Estimates for ideal, clean interfaces

Within ML-predicted r2SCAN+rVV10, the V(110)/MoSi2(101) interface is found to have a work of interfacial separation of 4.62 J/m^2.